Estimates, from a fitted model

For each compound: ML-estimated shear modulus [GPa]; ML-estimated bulk modulus [gigapascals]; ML-estimated formation enthalpy [eV/atom]
Fe0.8Co0.2Br3 | 8.0, 14.3, -0.68
ZnTiPd₂Sb₂ | 38.4, 100, -0.60
Ho₂SrAl₂O₇ | 111, 182, -3.66
CaNdCoO₄ | 72, 142, -2.79
Ca₂Lu₃Al₉SiC₉ | 109, 136, -0.51
In₂Fe₂Ru₂Au | 54, 162, -0.07
V₂Al₂₀.₁₉Cd₀.₀₁ | 45.5, 88, -0.13
NbTi0.97Sn0.03V | 38.0, 140, -0.05